Surrogate-model predictions

Formula, Case, Theory, "Binding energy (P_O^••• + Sc_Hf′ ⇌ (P_O-Sc_Hf)^••, > 0 is attractive) [eV]"
monoclinic HfO2, substitutional Sc on the Hf site adjacent to substitutional P on the O site, surrogate HSE06, 1.34